Values estimated by a neural network for real and hypothetical materials.

Formula & Space group & Functional & Energy separation to the next conduction band [eV] \\
\hline
Fr$_{2}$PdBi$_{2}$ & Cmcm & ML-r2SCAN+rVV10 & 0.11 \\
Ba2Zn6Ga2PbS12 & I-4 & ML-DFT (r2SCAN) & 0.29 \\
LiGa2InS4 & I-42m & ML-DFT (r2SCAN) & 0.78 \\
Ca$_{2}$Ga$_{2}$Te$_{2}$S$_{3}$ & P$\bar{3}$m1 & ML-r2SCAN+rVV10 & 0.23 \\
KLaCuCl₆ & P-31c & ML-r2SCAN+rVV10 & 0.02 \\
Nd(TeO$_{3}$)F & Pnma & ML-DFT (r2SCAN) & 0.02 \\
RbLi₄NbO₅ & P-1 & ML-DFT (r2SCAN) & 0.06 \\
La$_{2}$GeO$_{2}$S$_{2}$ & I4/mmm & ML-DFT (r2SCAN) & 0.54 \\
BeNb3SI3Br6 & P4/mmm & ML-r2SCAN+rVV10 & 0.18 \\
BiPSe$_{4}$ & C2/c & ML-r2SCAN+rVV10 & 0.17 \\
PtSnTe & P2$_{1}$3 & ML-DFT (r2SCAN) & 0.06 \\
Ag$_{3}$Pb$_{2}$PaSe$_{6}$ & C2/m & ML-r2SCAN+rVV10 & 0.05 \\
RbNbSe$_{2}$ & P6$_{3}$/mmc & ML-DFT (r2SCAN) & 0.23 \\
Tl$_{2}$CdBr$_{2}$I$_{2}$ & R$\bar{3}$ & ML-r2SCAN+rVV10 & 0.77 \\
Ca$_{7}$ZnGe$_{16}$O$_{40}$ & Cm & ML-DFT (r2SCAN) & 1.76 \\
RbNaGa$_{2}$H$_{8}$ & P1 & ML-DFT (r2SCAN) & 0.69 \\
Ca$_{2}$SnCl$_{6}$ & R$\bar{3}$ & ML-r2SCAN+rVV10 & 0.28 \\
Sr2Ho2O5 & P4/mmm & ML-DFT (r2SCAN) & 1.27 \\
Y$_{3}$Bi$_{5}$O$_{8}$I$_{8}$ & Cmm2 & ML-DFT (r2SCAN) & 0.30 \\
Sr7SCl12 & R-3 & ML-r2SCAN+rVV10 & 0.45 \\
C$_{14}$H$_{14}$AtN$_{3}$O$_{3}$S & P$\bar{1}$ & ML-r2SCAN+rVV10 & 0.07 \\
Mg$_{5}$(PO$_{4}$)$_{3}$Cl & P6$_{3}$/m & ML-DFT (r2SCAN) & 1.33 \\
MgMnSe$_{2}$ & Cm & ML-r2SCAN+rVV10 & 0.22 \\
La$_{2}$O$_{3}$ & C2/m & ML-r2SCAN+rVV10 & 0.46 \\
Cs2Pt(IO3)6 & R-3 & ML-DFT (r2SCAN) & 0.02 \\
RbCrO$_{3}$Cl & P2$_{1}$/c & ML-DFT (r2SCAN) & 0.00 \\
CsAgGeF$_{6}$ & P$\bar{3}$1c & ML-DFT (r2SCAN) & 1.34 \\
Sn$_{6}$ZrO$_{8}$ & F$\bar{4}$3m & ML-DFT (r2SCAN) & 0.36 \\
Ag$_{2}$TiW$_{3}$O$_{12}$ & R$\bar{3}$m & ML-DFT (r2SCAN) & 0.01 \\
ZrTcRhGe & F$\bar{4}$3m & ML-DFT (r2SCAN) & 0.04 \\
Rb$_{2}$NaLiTiS$_{4}$ & P4$_{2}$/mcm & ML-r2SCAN+rVV10 & 0.02 \\
Na$_{3}$WO$_{4}$F & Pnma & ML-DFT (r2SCAN) & 0.29 \\